Estimates from a network trained on simulations for real and hypothetical materials (not calculations).

When CaSnTiO6 [P-31c, trigonal] (at a temperature of 300 K) is calculated with ML-r2SCAN, the upper cut-off frequency enclosing 90% of the integrated spectral thermal conductivity κ(ω) is 160 cm⁻¹. When Ca5Si2N6 [C2/c, monoclinic] (at a temperature of 300 K) is calculated with ML-r2SCAN, the upper cut-off frequency enclosing 90% of the integrated spectral thermal conductivity κ(ω) is 395 cm⁻¹. We ran ML-r2SCAN on InSiF7 [P21] (at 300 K) and found that its upper cut-off frequency enclosing 90% of the integrated spectral thermal conductivity κ(ω) is 314 cm⁻¹. We ran ML-r2SCAN+rVV10 on RaGa2Po4 [P4/nbm, tetragonal] (at a temperature of 300 K) and found that its upper cut-off frequency enclosing 90% of the integrated spectral thermal conductivity κ(ω) is 67.7 cm⁻¹.